HfRhSb in F-43m / ML-r²SCAN / electron polaron mass 1.08 m_e
B2GdO6Sc in R-3 / ML-r²SCAN / electron polaron mass 10.5 m_e